Crystal & Space group & Case & Theory & ΔE$_{f}$ [eV] \\
\hline
CaF$_{2}$ & Fddd & neutral point defect V$_{\mathrm{F}}$, F-rich & ML-r²SCAN & 6.88 \\
La$_{2}$Se$_{3}$ & R-3m & neutral point defect V$_{\mathrm{La}}$, La-rich & ML-r²SCAN+rVV10 & 8.47 \\
InBiO$_{3}$ & Pna2$_{1}$ & neutral point defect V$_{\mathrm{Bi}}$, Bi-rich & ML-r²SCAN & 5.61 \\
GdC$_{6}$N$_{9}$ & Cmcm & neutral point defect V$_{\mathrm{N}}$, N-rich & ML-r²SCAN & 1.70 \\
GaAl$_{2}$Pt & P6$_{3}$/mmc & neutral point defect V$_{\mathrm{Al}}$, Al-rich & ML-r²SCAN & 1.00 \\
VNa$_{3}$O$_{4}$ & Pmn2$_{1}$ & neutral point defect Vac$_{\mathrm{O}}$, O-rich & ML-r²SCAN & 5.43 \\
Sc$_{12}$SrO$_{19}$ & P6$_{3}$/mmc & neutral point defect V$_{\mathrm{Sr}}$, Sr-rich & ML-r²SCAN & 9.14 \\
NbCuCs$_{2}$S$_{4}$ & Fddd & neutral point defect V$_{\mathrm{Cu}}$, Cu-rich & ML-r²SCAN+rVV10 & 1.87 \\